# Predictions of a model fitted to DFT (not simulated directly)

Q: What does ML-r2SCAN meta-GGA give for ScTiCoPt (F-43m)?
A: The enthalpy of formation is -0.73 eV atom⁻¹.